Surrogate-model predictions for materials that may not exist (not calculations):

formula & symmetry & system & method & remark & result \\
\hline
Fr2GeB4O9 & C2 & - & ML-r2SCAN meta-GGA & - & estimated band gap 4.78 eV \\
orthorhombic Sc$_{2}$Zn$_{5}$Sn (011) & Cmcm & - & ML-BEEF-vdW, on RPBE's structures & - & adsorption energy of H by BEEF-vdW -0.32 eV \\
IrSc2Ru & Fm-3m & - & ML-r2SCAN, from the Fermi surface & - & mean plasma frequency 6.84 eV \\
trigonal La$_{6}$Al$_{2}$AgGe$_{3}$ & P3m1 & - & ML-r2SCAN meta-GGA & - & energy of formation -0.67 eV/atom \\
orthorhombic ThCo$_{2}$Ge$_{2}$ & Pbam & - & ML-DFT (PBEsol) & - & phonon-limited resistivity at 300 K 50 μΩ cm \\
monoclinic La$_{2}$CaH$_{6}$ & Cm & - & ML-r2SCAN meta-GGA & - & energy of formation -0.68 eV/atom \\
hexagonal MnCu$_{6}$Zn (0001) & P6$_{3}$/mmc & - & ML-RPBE & - & adsorption energy of OOH by RPBE 3.38 eV \\
monoclinic Sr$_{3}$Ag$_{7}$Ge$_{4}$ & C2/m & - & ML-r2SCAN meta-GGA & - & plasma frequency 3.24 eV \\
monoclinic Co$_{2}$MgO$_{4}$ & C2/m & point defect $\mathrm{V_{Mg}}^{×}$, Mg-rich & ML-r2SCAN meta-GGA & - & defect formation energy 7.49 eV \\
NaH (100)/MgTa$_{2}$O$_{6}$ (101) interface & - & - & ML-r2SCAN+rVV10 & this method failed a lab check & work of separation 0.75 J/m² \\
triclinic KThTlSe$_{3}$ & P1 & at 300 K & ML-r2SCAN meta-GGA & - & isotopically pure lattice thermal conductivity 0.70 W/(m K) \\
Co$_{2}$MnSi (110) contact to SrTiO$_{3}$ (100) & - & - & ML-r2SCAN+rVV10 with HSE06 band edges & this method failed a lab check & electron barrier 0.45 eV \\
Ga & Fm-3m & dilute Sb solute & ML-r2SCAN meta-GGA & - & heat of solution from its element 0.86 eV \\
K3GeF7 & P4/mbm & - & ML-r2SCAN meta-GGA & - & hole mass 5.3 m_e \\
tetragonal Mg$_{2}$Ti$_{3}$Nb$_{7}$Mo$_{3}$N$_{18}$ & P4/mmm & - & ML-r2SCAN, quasi-harmonic to first order & - & mean linear thermal expansion at 300 K by r2SCAN 7.3 10⁻⁶/K \\
orthorhombic Ca$_{2}$Pd (101) & Pnma & - & ML-r2SCAN meta-GGA & - & work function 2.82 eV \\
43.9Al$_{2}$O$_{3}$–28.8SrO–27.3BaO glass (mol%) & - & - & ML-r2SCAN+rVV10 & a learned potential made the glass & density 3.87 g/cm³ \\
SrCa3Cu & P21/m & (013) surface & ML-r2SCAN meta-GGA & - & work function 2.78 eV \\
triclinic CuCa$_{2}$TeO$_{6}$ & P$\bar{1}$, No. 2 & (111) surface plane, from the bulk band edges & ML-HSE06 hybrid DFT & - & ionization energy 6.85 eV \\
LaRh$_{2}$ (110)/KO (111) interface & - & - & ML-r2SCAN+rVV10 & this method failed a lab check & work of separation 1.44 J/m² \\
AlAs/InAlAs (In fraction 0.125), (001) orientation, at the in-plane lattice constant of Si$_{0.28125}$Ge$_{0.71875}$ & - & - & ML-HSE06 with spin–orbit coupling & this method failed a lab check & hole barrier from the first layer into the second -0.14 eV \\
amorphous Si38Mg36Al15Zr11 oxynitride with 18% N & - & - & ML-r2SCAN+rVV10 & a learned potential made the glass & density 3.20 g/cm³ \\
Al$_{0.83}$Zr$_{0.17}$O$_{0.288}$N$_{0.865}$ glass & - & - & ML-r2SCAN with HSE06's shift & a learned potential made the glass; this method failed a lab check & estimated Tauc gap 3.60 eV \\
YBa8Al4 & I4/mmm & (116) surface & ML-r2SCAN meta-GGA & - & surface energy 0.45 J/m2 \\